Values estimated by a neural network for materials that may not exist

ML-DD-RSH-CAM run on Na2Ga2S9 [P3m1, No. 156], point defect S_Ga (remark: further charges may be stable) finished: transition level above valence band (0/-1) = 1.22 eV